Surrogate-model predictions

Formula & Symmetry & Case & Method & Remark & Result \\
\hline
c-BN & - & Ni in an interstitial position next to Ni in an interstitial position & ML-estimated HSE06 & shallow levels aren't counted & (+2/+1) double donor level above the valence band 2.06 eV \\
HfZrO4 & Pc & Al on Hf's site next to Ti on Zr's site, an ordered alloy & ML-predicted HSE06 & shallow levels aren't counted & (+1/0) donor level above the valence band 0.71 eV \\
corundum (Al$_2$O$_3$) & - & substitutional Mo impurity at the Al site next to a substitutional Sn impurity at the Al site & surrogate HSE06 & shallow levels aren't counted & (−2/−3) triple acceptor level above the valence band 7.8 eV \\
monoclinic HfO2 & P21/c & interstitial Cu next to interstitial Na & surrogate HSE06 & shallow levels aren't counted & (+3/+2) triple donor level above the valence band 2.12 eV \\